Learned estimates of DFT results (not simulated directly)

## Li (110)/Mn3Ga (100), coincidence cell 2
ML-r²SCAN+rVV10 results
contact potential: -1.28 eV

## Se4H6Br2O (C2/c)
ML-r²SCAN+rVV10 results
estimated least direct gap: 1.84 eV

## Ag4Pd4Ga (I4/mmm, No. 139)
ML-r2SCAN results
resistivity times mean free path: 12.4 ×10⁻¹⁶ Ω m²

## CaCu2GeSe4 (P21)
ML-r²SCAN with spin–orbit coupling results
valence spin splitting coefficient α: 0.1479 eV Å